Output of a DFT surrogate for possibly hypothetical materials

triclinic RhAgGaSc3S8 [P-1]; ML-r²SCAN; average LTC at 300 K excluding isotope scattering, from r2SCAN Boltzmann transport calculations: 1.84 W m⁻¹ K⁻¹
monoclinic Ti5Ni4Sb3Rh2 [Pm]; ML-r2SCAN+rVV10; estimated E_gap: 0.00 eV